These notes report only estimates from a machine-learned model of what the named methods would give, not calculations or measurements. Some random noise has been added.

The value we adopt for the surrogate DFT-HSE06 binding energy (positive if they attract) (between neutral defects) of Ni on Si's site next to interstitial Pd in 4H-SiC (P63mc) is about 4.6 eV.
For interstitial Nb next to interstitial Ni in diamond cubic Si (Fd-3m), we find the surrogate DFT-HSE06 E$_{bind}$ (neutral defects, positive = bound) to be 1.22 eV.
This section concerns the La (001)/GaN (11-20) (wurtzite type) interface after the addition of 1/3 ML of nitrogen (remark: this method failed its lab check), whose interfacial work of separation (both surfaces relaxed, impurity retained by the one that binds it more strongly) in surrogate r2SCAN+rVV10 is 2.8 J/m2.
Estimated association energy for neutral defects (positive if bound) for a pair made of interstitial sulfur and a manganese dopant on a silicon site in zinc-blende Si$_{0.5}$Ge$_{0.5}$ (ordered alloy phase) (surrogate DFT-HSE06): 1.4 eV.
The value we adopt for the surrogate DFT-HSE06 attachment energy (one extra neutral interstitial joining a neutral cluster, positive if bound) of an extra silver atom between lattice sites held at the vacancy-centred BV cluster in diamond-cubic Ge (Fd-3m) is 4.15 eV.
Surrogate DFT-HSE06 predicts the binding energy (positive if they attract) (between neutral defects) for a pair made of H substituting for P and Pt substituting for Ga in GaP to be 1.3 eV.
The minimum segregation energy (interface minus semiconductor interior, at the most favourable site) obtained with surrogate DFT-r2SCAN for the indium-on-Ge substitution in the interfacial region of HfN (rock salt)/Ge (110) (remark: an idealized interface) is about -0.16 eV.
